Calculated results with some random noise added

α-quartz SiO2, F_i interstitial beside a P_Si substitution by approximate HSE06 (remark: P_Si–F_i(0) is lower with its parts further apart; the host may rearrange around P_Si–F_i(-2)) -> E(0/-2) − E_VBM 6.9 eV
HfSiO4 [I41/amd], Si_Hf substitutional defect as a nearest neighbour of one La atom in place of a host Hf atom by approximate HSE06 -> binding energy of the pair in charge state -1 0.11 eV
monoclinic HfO2, nearest-neighbor pair of an O_i interstitial and an O interstitial by approximate HSE06 (remark: O_i–O_i(0) is lower with its parts further apart) -> E(0/-2) − E_VBM 2.61 eV
β-Si3N4, nearest-neighbour configuration of C on the N sublattice and P substituting for Si by approximate HSE06 -> ε(+2/+1) referenced to the valence band edge 0.45 eV
wurtzite GaN [P63mc], interstitial Ga in the first coordination shell of one Fe atom in place of a host Ga atom by approximate HSE06 (remark: Fe_Ga–Ga_i(+1) has rearranged away from the named sites) -> binding energy with pair and constituents neutral 3.31 eV
rutile TiO2, Al on Ti's site next to Nb on Ti's site by approximate HSE06 (remark: sensitive to the host's soft mode) -> neutral complex dissociation energy 2.89 eV
baddeleyite (ZrO2), 1NN complex of a single Si atom replacing Zr with the Sr-on-Zr substitution by approximate HSE06 (remark: the host may rearrange around Si_Zr–Sr_Zr(0); the host may rearrange around Sr_Zr(0)) -> defect-pair binding energy for Si_Zr(0) + Sr_Zr(0) → Si_Zr–Sr_Zr(0) 1.57 eV
4H-SiC, complex of a single Si vacancy and As occupying one Si site at nearest-neighbour separation by approximate HSE06 (remark: As_Si–v_Si(+1) can rearrange into a lower defect; As_Si–v_Si can rearrange into a lower defect; v_Si can rearrange into a lower defect) -> binding energy of the pair in charge state +1 -0.36 eV
Pt [Fm-3m], Ru substituting Pt and migrating via a Pt vacancy, fcc by approximate r2SCAN (remark: The final single points moved r2SCAN's barrier by -0.27 eV, so it depends on the k-points, or on which electronic state a run finds) -> activation energy for migration (in all three dimensions) 1.99 eV
HfZrO4 [Pc], complex of a Sc_Hf substitution and Sc at a Hf site, an ordered alloy by approximate HSE06 -> pair binding energy for a Fermi level at the conduction band's bottom -0.4 eV
C [Fd-3m], Si substituting for C and the Mg_C substitutional defect on neighbouring sites by approximate HSE06 -> binding energy (positive if they attract) (Mg_C(+1) + Si_C(0) → Mg_C–Si_C(+1)) 1.42 eV
wurtzite ZnO, V_Zn vacancy next to interstitial H by approximate HSE06 -> neutral-state association energy 3.94 eV
zinc-blende ZnTe, interstitial Sb carrying total charge +1 by approximate r2SCAN -> migration enthalpy (in all three dimensions) 0.48 eV
diamond cubic Si [Fd-3m], 1NN complex of a single Al atom replacing Si with a vacancy left by a missing Si atom by approximate HSE06 (remark: at or just beyond a band edge in HSE06) -> ε(-2/-3) − E_V 1.03 eV
zinc-blende ZnSe, Li_Zn-Li_Zn pair by approximate HSE06 -> pair binding energy for a Fermi level at the conduction band's bottom -0.26 eV
α-Al2O3, hafnium substituting for aluminum next to zinc at an aluminum site by approximate HSE06 -> energy released by the reaction Hf_Al(+1) + Zn_Al(0) → Hf_Al–Zn_Al(+1) 0.28 eV